ML estimates for real and hypothetical materials (not first-principles results)

ML-r2SCAN+rVV10 with HSE06 band edges run on VTe2–1L BiOCl interface (remark: this method failed a lab check) finished: Schottky barrier Φn = 0.2 eV